Compound	Space group	Method	Result
K2Ni2Si2O7	P-31m	ML-r²SCAN, of the electrons alone, at long wavelengths	refractive index (RI) 1.78
Sr2CaCrN4	Pmmn	ML-r²SCAN	hole mass parallel to the c-axis 4.3 m₀